Machine-learning estimates, not calculations

monoclinic MgV<sub>2</sub>O<sub>6</sub>(10-1)/tetragonal HfO<sub>2</sub>(001) by estimated r2SCAN+rVV10 -> work of separation 1.11 J/m²
hexagonal YGa<sub>2</sub>(10-11)/hexagonal CaAgAs(10-10) by estimated r2SCAN+rVV10 (remark: this method failed a lab check: work of separation) -> work of separation 1.89 J/m²
cubic LaZn(110)/monoclinic ZnSiO<sub>3</sub>(100) by estimated r2SCAN+rVV10 (remark: this method failed a lab check: work of separation) -> work of separation 2.67 J/m²
Pd(001)/BaSO<sub>4</sub>(100) interface by estimated r2SCAN+rVV10 (remark: this method failed a lab check: a work of adhesion's change between two substrates) -> work of separation 0.63 J/m²
hexagonal Zr(10-11)/tetragonal AlInAs<sub>2</sub>(100) [zincblende (110)] by estimated r2SCAN+rVV10 (remark: this method failed a lab check: work of separation) -> work of separation 2.47 J/m²
cubic CaF<sub>2</sub>(110)/orthorhombic BaB<sub>2</sub>Se<sub>6</sub>(001) by estimated r2SCAN+rVV10 -> work of separation 0.44 J/m²
P63/mmc Cr2AlC(0001) on Cmc21 Rb2S3(110) by estimated r2SCAN+rVV10 (remark: this method failed a lab check: work of separation) -> work of separation 1.82 J/m²
orthorhombic SrNbO<sub>3</sub>(100)/trigonal Sm<sub>2</sub>O<sub>2</sub>Se(01-11) by estimated r2SCAN+rVV10 (remark: this method failed a lab check: work of separation) -> work of separation 1.86 J/m²
cubic HfW<sub>2</sub>(100)/tetragonal Nb<sub>3</sub>Si<sub>2</sub>(100) by estimated r2SCAN+rVV10 -> work of separation 4.85 J/m²
cubic CaTe(100)/tetragonal RbAlF<sub>4</sub>(001) by estimated r2SCAN+rVV10 -> work of separation 0.14 J/m²
cubic NaI(100)/cubic BaTe(100) by estimated r2SCAN+rVV10 -> work of separation 0.23 J/m²
rhombohedral KSmS<sub>2</sub>(10-14)/cubic HfO<sub>2</sub>(110) by estimated r2SCAN+rVV10 -> work of separation 0.88 J/m²
cubic Nb(100)/cubic BN(110) by estimated r2SCAN+rVV10 (remark: this method failed a lab check: work of separation) -> work of separation 2.44 J/m²
P-3m1 CaMg2Bi2(10-11) on Pnna BiTaO4(010) by estimated r2SCAN+rVV10 -> work of separation 0.74 J/m²
Cmc21 WP2(010) on P63/mmc TiSe(10-10) by estimated r2SCAN+rVV10 -> work of separation 0.89 J/m²
tetragonal Si<sub>3</sub>Ge(112) [diamond structure (110)]/cubic Rb<sub>2</sub>S(110) by estimated r2SCAN+rVV10 -> work of separation 0.94 J/m²
Au(001) on PbF2(111) (fluorite structure) by estimated r2SCAN+rVV10 (remark: this method failed a lab check: a work of adhesion's change between two substrates) -> work of separation 0.61 J/m²
W(110) [Im-3m]/orthorhombic LaYO<sub>3</sub>(100) by estimated r2SCAN+rVV10 (remark: this method failed a lab check: work of separation) -> work of separation 1.92 J/m²
orthorhombic Hf<sub>3</sub>AlN(010)/trigonal Co<sub>2</sub>AlSi<sub>2</sub>(11-20) by estimated r2SCAN+rVV10 -> work of separation 4.25 J/m²
cubic TiN(100)/monoclinic HgCdO<sub>2</sub>(11-1) by estimated r2SCAN+rVV10 (remark: this method failed a lab check: work of separation) -> work of separation 1.94 J/m²
hexagonal V<sub>2</sub>AlC(0001)/trigonal Co<sub>2</sub>AlSi<sub>2</sub>(0001) by estimated r2SCAN+rVV10 -> work of separation 4.51 J/m²
tetragonal CuAl<sub>2</sub>(110)/hexagonal ThNi<sub>2</sub>(0001) by estimated r2SCAN+rVV10 -> work of separation 3.97 J/m²
rhombohedral LaCuO<sub>3</sub>(11-20)/cubic HfPdSn(110) by estimated r2SCAN+rVV10 (remark: this method failed a lab check: work of separation) -> work of separation 3.91 J/m²
I4/mmm WSi2(110) on P63/mmc Nb2AlC(0001) by estimated r2SCAN+rVV10 -> work of separation 5.1 J/m²
I4/mcm Fe2B(211) on Fm-3m ZrN(100) by estimated r2SCAN+rVV10 -> work of separation 2.79 J/m²
cubic SrF<sub>2</sub>(111)/orthorhombic SrGa<sub>2</sub>Te<sub>4</sub>(110) by estimated r2SCAN+rVV10 -> work of separation 0.27 J/m²
Ce(111)/IrO<sub>2</sub>(110) interface by estimated r2SCAN+rVV10 (remark: this method has passed no lab check, and failed one on pairs that react) -> work of separation 5.27 J/m²
SnSe(010) [Cmcm]/trigonal BaZnO<sub>2</sub>(01-12) by estimated r2SCAN+rVV10 -> work of separation 0.88 J/m²
I41/a AgTcO4(112) on P-3m1 CaI2(0001) by estimated r2SCAN+rVV10 -> work of separation 0.22 J/m²
tetragonal BaS<sub>3</sub>(100)/monoclinic Y<sub>2</sub>SiO<sub>5</sub>(10-1) by estimated r2SCAN+rVV10 -> work of separation 0.65 J/m²
Ir(001) on ZrSi2(001) (C49 structure) by estimated r2SCAN+rVV10 (remark: this method has passed no lab check, and failed one on pairs that react) -> work of separation 4.87 J/m²
hexagonal Ru(0001)/hexagonal CuS(0001) by estimated r2SCAN+rVV10 -> work of separation 2.67 J/m²